# Values estimated by a neural network for possibly hypothetical materials (not first-principles results)

crystal, space group, method, hole polaron effective mass [mₑ]
Ba2RhVO6, "P4mm, #99", ML-r²SCAN, 4.5
SrLaAuO2S, "Cmcm, #63", ML-r²SCAN+rVV10 and r²SCAN, 2.26
Sr3ZnON2, P4/mmm, ML-r²SCAN, 1.78
Ga4GeSb2S, "Pmm2, #25", ML-r²SCAN+rVV10 and r²SCAN, 0.266
Ca3Al2MoO9, "P-3m1, #164", ML-r²SCAN, 3.20
Ga2Si2Sb3P, "P1, #1", ML-r²SCAN+rVV10 and r²SCAN, 0.197
Sn5O(AsO4)6, "R-3, #148", ML-r²SCAN, 18.0
Sr3Y3N5, "P-1, #2", ML-r²SCAN, 2.73
MgTl2Sb7Ir7Se9, "Pc, #7", ML-r²SCAN, 0.61
Li4US4, "C2/m, #12", ML-r²SCAN+rVV10 and r²SCAN, 4.8
Ba2CaS3, "P-3m1, #164", ML-r²SCAN+rVV10 and r²SCAN, 1.41
SrCa3Ge2, "Pmc21, #26", ML-r²SCAN, 0.50
Sr2BiAlS5, "R3, #146", ML-r²SCAN+rVV10 and r²SCAN, 2.51
Cr2Se2S, "R-3m, #166", ML-r²SCAN+rVV10 and r²SCAN, 0.71
Hg(ClO3)2, "P21, #4", ML-r²SCAN+rVV10 and r²SCAN, 11.2
Ba2AlVO6, C2/m, ML-r²SCAN, 5.4
CdC2N2H4O, "P-1, #2", ML-r²SCAN+rVV10 and r²SCAN, 6.8
SrMg2As2, P-3m1, ML-r²SCAN+rVV10 and r²SCAN, 0.62
Tl20TeS7Br4, R3m, ML-r²SCAN+rVV10 and r²SCAN, 0.79
C6H6N2O2, "P21/c, #14", ML-r²SCAN, 4.5
Cs5Se2Br, "I4/mcm, #140", ML-r²SCAN+rVV10 and r²SCAN, 6.8
SmOCl, P4/nmm, ML-r²SCAN, 4.8
SnPtSe2O2, P1, ML-r²SCAN+rVV10 and r²SCAN, 1.28
Ca3LaRhO6, "R-3c, #167", ML-r²SCAN, 8.2